Machine-learning estimates, not calculations

Calculations on the Li_Ga–Sr_Ga pair in beta-gallium sesquioxide in C2/m, no. 12 with ML-HSE06 hybrid DFT yield a binding energy E_b (energy released on pairing) for E_F = E_v + E_g/2 of 0.07 eV.
With estimated HSE06 hybrid DFT, we obtain for the Fe_Si–Mg_Si pair in zircon-type hafnium(IV) silicate a binding energy E_b (energy released on pairing) for Fe_Si⁰ + Mg_Si¹⁻ → (Fe_Si-Mg_Si)¹⁻ of 0.83 eV.
With estimated HSE06 hybrid DFT, we obtain for the Br_Se–Re_Zn pair in zinc-blende ZnSe in F-43m, no. 216 a binding energy E_b (energy released on pairing) for Br_Se¹⁺ + Re_Zn¹⁺ → (Br_Se-Re_Zn)²⁺ of -0.28 eV.
With ML-predicted HSE06 hybrid DFT, we obtain for the C_Al–Na_i pair in sapphire (aluminum(III) oxide) a binding energy E_b (energy released on pairing) for p-type limit, E_F = E_v of -0.22 eV.
With estimated HSE06 hybrid DFT, we obtain for the S_As–Zn_Al pair in cubic aluminium arsenide a binding energy E_b (energy released on pairing) for n-type limit, E_F = E_c of 0.68 eV.
With ML-HSE06 hybrid DFT, we obtain for Sn on B's site next to a vacancy of B in cubic BAs in F-43m a binding energy E_b (energy released on pairing) for Sn_B¹⁺ + v_B³⁻ → (Sn_B-v_B)²⁻ of 1.82 eV.
With ML-HSE06 hybrid DFT, we obtain for the Cd_Ga–Sc_Ga pair in indium gallium zinc oxide (InGaZnO4) in P2/m, no. 10 (an ordered alloy) a binding energy E_b (energy released on pairing) for neutral defects of 0.07 eV.
Calculations on the Sc_Al–Y_Al pair in 2H-aluminium nitride with estimated HSE06 hybrid DFT yield a binding energy E_b (energy released on pairing) for Sc_Al⁰ + Y_Al⁰ + e⁻ → (Sc_Al-Y_Al)¹⁻ of 0.06 eV.
With surrogate HSE06 hybrid DFT, we obtain for the Sr_Si–v_O pair in α-quartz silicon(IV) oxide in P3_221, no. 154 a binding energy E_b (energy released on pairing) for p-type limit, E_F = E_v of 2.26 eV.
With ML-predicted HSE06 hybrid DFT, we obtain for Mg on Ga's site next to interstitial C in wurtzite GaN in P63mc a binding energy E_b (energy released on pairing) for Mg_Ga¹⁻ + C_i⁰ → (Mg_Ga-C_i)¹⁻ of 0.51 eV.
With surrogate HSE06 hybrid DFT, we obtain for the B_La–Fe_i pair in A-type lanthanum sesquioxide a binding energy E_b (energy released on pairing) for B_La³⁻ + Fe_i⁰ → (B_La-Fe_i)³⁻ of 1.48 eV.
With ML-estimated HSE06 hybrid DFT, we obtain for the O_As–Li_i pair in zinc-blende gallium monoarsenide in F-43m, no. 216 a binding energy E_b (energy released on pairing) for neutral defects of 1.33 eV.
With ML-estimated HSE06 hybrid DFT, we obtain for the Pt_Ge–S_Ge pair in germanium-I a binding energy E_b (energy released on pairing) for Pt_Ge⁰ + S_Ge¹⁺ → (Pt_Ge-S_Ge)¹⁺ of 1.26 eV.
With ML-estimated HSE06 hybrid DFT, we obtain for Al on Si's site next to a vacancy of Si in diamond cubic Si in Fd-3m a binding energy E_b (energy released on pairing) for neutral defects of 1.76 eV.
With ML-predicted HSE06 hybrid DFT, we obtain for the Ni_i–O_i pair in baddeleyite (zirconium(IV) oxide) a binding energy E_b (energy released on pairing) for Ni_i²⁺ + O_i¹⁺ → (Ni_i-O_i)³⁺ of 0.14 eV.
Calculations on the Ga_O–F_i pair in cubic yttrium sesquioxide with surrogate HSE06 hybrid DFT yield a binding energy E_b (energy released on pairing) for Ga_O¹⁺ + F_i¹⁻ → (Ga_O-F_i)⁰ of 1.52 eV.